A machine-learned model estimated all of the following values to approximate the stated functional; they are not calculations or measurements. Some random noise has been added.

Result for LiTaO3(11-20) (lithium niobate structure) covered first with hydrogen at a coverage of 1/3 ML and then with Cd(0001) (remark: not checked against measurements), ML-r2SCAN level, work of separation: about 0.1 J/m2.
The separation energy per unit area (after relaxation, impurity kept on the side that minimizes the energy) for the Mg(0001)-on-LiF(110) (rock salt structure) interface carrying carbon at a coverage of 1.00 ML (remark: not checked against measurements), according to ML-r2SCAN, is 1.1 J/m2.
We consider W(110) on ZrC(001) (rock salt structure) with 11.3 atoms of carbon per square nanometre trapped beneath the film (remark: this method has passed no lab check, and failed one on pairs that react), for which the ML-r2SCAN+rVV10 work of separation after relaxation is 3.7 J/m2.
The ML-r2SCAN functional places the relaxed adhesion energy (work per area to split the interface, minimized over which surface keeps the impurity) for a film of Ir(111) on Al-terminated Ti3AlC2(0001) (312 MAX structure) with carbon at a dose of 1.4e15 cm^-2 at the interface (remark: not checked against measurements) at 1.5 J/m2.
Modelling the Cu(001)/MoB(112) (α-MoB structure) junction incorporating 1.0e15 magnesium atoms per square centimetre (remark: this method has passed no lab check, and failed one on pairs that react) with ML-r2SCAN+rVV10, one finds that the relaxed film-substrate work of separation is 2.89 J/m2.
The ML-r2SCAN functional places the work of separation after relaxation for an overlayer of NiAl(110) on NiSi(111) (MnP structure) with hydrogen at 3.5 atoms per nm² at the buried interface (remark: not checked against measurements) at 2.1 J/m2.
The ML-r2SCAN value of the interfacial work of separation (both surfaces relaxed, impurity retained by the one that binds it more strongly) for the Cu(111)/Nb-terminated NbB2(0001) (aluminium diboride structure) interface with an amount of zirconium equivalent to 0.77 ML (remark: not checked against measurements) is 2.7 J/m2.
The value we adopt for the ML-r2SCAN relaxed adhesion energy (work per area to split the interface, minimized over which surface keeps the impurity) of Sc2O3(110) (bixbyite structure) covered first with nitrogen impurities at 8.8e14 cm⁻² and then with Au(001) (remark: not checked against measurements) is 0.1 J/m2.
Applied to an interface holding a sheet density of 8.1e14 boron atoms per cm² between Ag(001) and TaSi2(0001) (C40 structure) (remark: not checked against measurements), ML-r2SCAN gives the relaxed separation work as 1.41 J/m2.
Our ML-r2SCAN+rVV10 estimate of the impurity-modified work of separation for ZrSiO4(100) (zircon structure) covered first with 0.57 ML of carbon and then with Rh(111) (remark: this method failed a lab check: a work of adhesion's change between two substrates) is 0.4 J/m2.
This section concerns an interface holding an amount of magnesium equivalent to 0.62 ML between Na(110) and ZrO2(111) (baddeleyite structure) (remark: not checked against measurements), whose relaxed work of separation in ML-r2SCAN is 0.4 J/m2.
